{"compound": "Nb₄MoIr₄", "space_group": "I4/m, #87", "method": "ML-r²SCAN", "bulk modulus B [GPa]": 270}
{"compound": "Rb2Mg2Te5", "space_group": "Cmcm", "method": "ML-r²SCAN+rVV10", "bulk modulus B [GPa]": 21.3}